# Learned estimates of DFT results for real and hypothetical materials (not simulated directly)

ML-r2SCAN with HSE06 band edges run on W contact to AlGaN2(0001) (remark: this method failed a lab check) finished: Ec − EF at the interface = 1.56 eV
ML-r2SCAN with HSE06 band edges run on Zr6FeAl2 contact to β-Ga2O3(100) (remark: this method failed a lab check) finished: Ec − EF at the interface = 0.09 eV
ML-r2SCAN with HSE06 band edges run on La3Sn7 contact to AlN(0001) (remark: this method failed a lab check) finished: Ec − EF at the interface = 2.31 eV
ML-r2SCAN with HSE06 band edges run on HfPd3 contact to Ga2AsSb(001) (remark: this method failed a lab check) finished: Ec − EF at the interface = 0.18 eV
ML-r2SCAN with HSE06 band edges run on MgIn contact to AlGaN2(10-10) (remark: this method failed a lab check) finished: Ec − EF at the interface = 1.94 eV
ML-r2SCAN with HSE06 band edges run on Zr2Si on O-terminated diamond(111) (remark: this method failed a lab check) finished: Ec − EF at the interface = 3.48 eV
ML-r2SCAN with HSE06 band edges run on YSe contact to diamond(001) (remark: this method failed a lab check) finished: Ec − EF at the interface = 4.49 eV
ML-r2SCAN with HSE06 band edges run on PtSn2 on AlAs(001) (remark: this method failed a lab check) finished: Ec − EF at the interface = 0.98 eV